Rough figures, taken from calculations and perturbed at random

According to approximate HSE, a substitutional silicon impurity at the hafnium site complexed with a substitutional zirconium impurity at the hafnium site in monoclinic hafnia [P2₁/c] (remark: some electrons of Si_Hf–Zr_Hf(-2) may be the host's own) has a (2-/-) CTL above the VBM of 4.94 eV.
At the approximate HSE level, a substitutional beryllium impurity at the gallium site complexed with a substitutional scandium impurity at the gallium site in alpha-gallium(III) nitride shows a (-/0) CTL above the VBM of 0.46 eV.